{"formula": "amorphous AlBaSiSrOxNy (Al:Ba:Si:Sr = 39:29:23:9, O:N = 88:12)", "xc": "ML-r²SCAN with HSE06's shift", "remark": "a learned potential made the glass; this method failed a lab check", "predicted optical band gap E_g from the Tauc plot [eV]": 4.70}
{"formula": "amorphous As20Ge44Se36", "xc": "ML-r²SCAN with HSE06's shift", "remark": "a learned potential made the glass; this method failed a lab check", "predicted optical band gap E_g from the Tauc plot [eV]": 0.72}
{"formula": "amorphous As5In25Se49Te21", "xc": "ML-r²SCAN with HSE06's shift", "remark": "a learned potential made the glass; this method failed a lab check", "predicted optical band gap E_g from the Tauc plot [eV]": 1.05}
{"formula": "amorphous Al85Sc7La8 oxide", "xc": "ML-r²SCAN with HSE06's shift", "remark": "a learned potential made the glass; this method failed a lab check", "predicted optical band gap E_g from the Tauc plot [eV]": 6.23}
{"formula": "amorphous Al0.42Ta0.37Nb0.21O2.08", "xc": "ML-r²SCAN with HSE06's shift", "remark": "a learned potential made the glass; this method failed a lab check", "predicted optical band gap E_g from the Tauc plot [eV]": 4.50}
{"formula": "amorphous Hf0.56La0.24Zr0.2O1.88", "xc": "ML-r²SCAN with HSE06's shift", "remark": "a learned potential made the glass; this method failed a lab check", "predicted optical band gap E_g from the Tauc plot [eV]": 5.36}
{"formula": "amorphous Sb20Ag4Ge3Se73", "xc": "ML-r²SCAN with HSE06's shift", "remark": "a learned potential made the glass; this method failed a lab check", "predicted optical band gap E_g from the Tauc plot [eV]": 1.15}
{"formula": "amorphous Hf0.62B0.21Na0.11Si0.06O1.73", "xc": "ML-r²SCAN with HSE06's shift", "remark": "a learned potential made the glass; this method failed a lab check", "predicted optical band gap E_g from the Tauc plot [eV]": 5.72}
{"formula": "amorphous Sn32La24Al24Zr20 oxide", "xc": "ML-r²SCAN with HSE06's shift", "remark": "a learned potential made the glass; this method failed a lab check", "predicted optical band gap E_g from the Tauc plot [eV]": 4.33}
{"formula": "amorphous Y0.78Ti0.22O1.61", "xc": "ML-r²SCAN with HSE06's shift", "remark": "a learned potential made the glass; this method failed a lab check", "predicted optical band gap E_g from the Tauc plot [eV]": 4.58}
{"formula": "amorphous As20Ge28Se52", "xc": "ML-r²SCAN with HSE06's shift", "remark": "a learned potential made the glass; this method failed a lab check", "predicted optical band gap E_g from the Tauc plot [eV]": 1.32}
{"formula": "amorphous Nb0.87Sn0.13O2.435", "xc": "ML-r²SCAN with HSE06's shift", "remark": "a learned potential made the glass; this method failed a lab check", "predicted optical band gap E_g from the Tauc plot [eV]": 4.10}
{"formula": "amorphous In0.58P0.42O1.92", "xc": "ML-r²SCAN with HSE06's shift", "remark": "a learned potential made the glass; this method failed a lab check", "predicted optical band gap E_g from the Tauc plot [eV]": 3.74}
{"formula": "amorphous Al0.38B0.36Mg0.26O1.37", "xc": "ML-r²SCAN with HSE06's shift", "remark": "a learned potential made the glass; this method failed a lab check", "predicted optical band gap E_g from the Tauc plot [eV]": 6.09}
{"formula": "amorphous As20S14Sb22Se44", "xc": "ML-r²SCAN with HSE06's shift", "remark": "a learned potential made the glass; this method failed a lab check", "predicted optical band gap E_g from the Tauc plot [eV]": 1.47}
{"formula": "amorphous HfZrOxNy (Hf:Zr = 91:9, O:N = 67:33)", "xc": "ML-r²SCAN with HSE06's shift", "remark": "a learned potential made the glass; this method failed a lab check", "predicted optical band gap E_g from the Tauc plot [eV]": 3.52}
{"formula": "amorphous Al47La45Zr8 oxide", "xc": "ML-r²SCAN with HSE06's shift", "remark": "a learned potential made the glass; this method failed a lab check", "predicted optical band gap E_g from the Tauc plot [eV]": 5.59}
{"formula": "amorphous Sr0.51W0.49O1.98", "xc": "ML-r²SCAN with HSE06's shift", "remark": "a learned potential made the glass; this method failed a lab check", "predicted optical band gap E_g from the Tauc plot [eV]": 4.74}
{"formula": "amorphous Si73Ge16Y11 oxide", "xc": "ML-r²SCAN with HSE06's shift", "remark": "a learned potential made the glass; this method failed a lab check", "predicted optical band gap E_g from the Tauc plot [eV]": 6.11}
{"formula": "amorphous Se58Te14Ti28", "xc": "ML-r²SCAN with HSE06's shift", "remark": "a learned potential made the glass; this method failed a lab check", "predicted optical band gap E_g from the Tauc plot [eV]": 1.39}
{"formula": "amorphous Fe53Al47 oxide", "xc": "ML-r²SCAN with HSE06's shift", "remark": "a learned potential made the glass; this method failed a lab check", "predicted optical band gap E_g from the Tauc plot [eV]": 4.04}
{"formula": "amorphous HfTiPOxNy (Hf:Ti:P = 64:28:8, O:N = 50:50)", "xc": "ML-r²SCAN with HSE06's shift", "remark": "a learned potential made the glass; this method failed a lab check", "predicted optical band gap E_g from the Tauc plot [eV]": 3.08}
{"formula": "amorphous Ti0.71Si0.16Ge0.13O2", "xc": "ML-r²SCAN with HSE06's shift", "remark": "a learned potential made the glass; this method failed a lab check", "predicted optical band gap E_g from the Tauc plot [eV]": 4.21}
{"formula": "amorphous As46Ge13Se41", "xc": "ML-r²SCAN with HSE06's shift", "remark": "a learned potential made the glass; this method failed a lab check", "predicted optical band gap E_g from the Tauc plot [eV]": 1.29}
{"formula": "amorphous Bi0.44Ga0.24Hf0.17W0.15O1.81", "xc": "ML-r²SCAN with HSE06's shift", "remark": "a learned potential made the glass; this method failed a lab check", "predicted optical band gap E_g from the Tauc plot [eV]": 3.66}
{"formula": "amorphous SiZrOxNy (Si:Zr = 78:22, O:N = 50:50)", "xc": "ML-r²SCAN with HSE06's shift", "remark": "a learned potential made the glass; this method failed a lab check", "predicted optical band gap E_g from the Tauc plot [eV]": 3.75}
{"formula": "amorphous Ta0.66Al0.34O2.16", "xc": "ML-r²SCAN with HSE06's shift", "remark": "a learned potential made the glass; this method failed a lab check", "predicted optical band gap E_g from the Tauc plot [eV]": 4.82}
{"formula": "amorphous La11Y20S46Zr23", "xc": "ML-r²SCAN with HSE06's shift", "remark": "a learned potential made the glass; this method failed a lab check", "predicted optical band gap E_g from the Tauc plot [eV]": 2.90}
{"formula": "amorphous Ta0.65Ti0.18Bi0.17O2.24", "xc": "ML-r²SCAN with HSE06's shift", "remark": "a learned potential made the glass; this method failed a lab check", "predicted optical band gap E_g from the Tauc plot [eV]": 4.24}
{"formula": "amorphous Hf0.48La0.31Si0.21O1.845", "xc": "ML-r²SCAN with HSE06's shift", "remark": "a learned potential made the glass; this method failed a lab check", "predicted optical band gap E_g from the Tauc plot [eV]": 5.74}
{"formula": "amorphous B32Se68", "xc": "ML-r²SCAN with HSE06's shift", "remark": "a learned potential made the glass; this method failed a lab check", "predicted optical band gap E_g from the Tauc plot [eV]": 2.28}
{"formula": "amorphous Ag20As4P25Se51", "xc": "ML-r²SCAN with HSE06's shift", "remark": "a learned potential made the glass; this method failed a lab check", "predicted optical band gap E_g from the Tauc plot [eV]": 1.22}